vanadium disulfide contact to single-layer tungsten diselenide by ML-r²SCAN+rVV10 with HSE06 band edges (remark: this method failed a lab check) => Φ_Bn 1.75 eV
iridium oxide (110) contact to single-layer phosphorene by ML-r²SCAN+rVV10 with HSE06 band edges (remark: this method failed a lab check) => Φ_Bn 0.30 eV
rhenium(0001) contact to single-layer antimony telluride by ML-r²SCAN+rVV10 with HSE06 band edges (remark: this method failed a lab check) => Φ_Bn -0.36 eV
iron(100) contact to single-layer platinum diselenide by ML-r²SCAN+rVV10 with HSE06 band edges (remark: this method failed a lab check) => Φ_Bn 1.17 eV
PdBi₂ contact to single-layer gallium(II) sulfide by ML-r²SCAN+rVV10 with HSE06 band edges (remark: this method failed a lab check) => Φ_Bn 0.38 eV
HfSiS contact to single-layer platinum diselenide by ML-r²SCAN+rVV10 with HSE06 band edges (remark: this method failed a lab check) => Φ_Bn 0.76 eV
iron(110) contact to single-layer zirconium diselenide by ML-r²SCAN+rVV10 with HSE06 band edges (remark: this method failed a lab check) => Φ_Bn 0.31 eV
monolayer GeS on Pd(110) by ML-r²SCAN+rVV10 with HSE06 band edges (remark: this method failed a lab check) => Φ_Bn 1.14 eV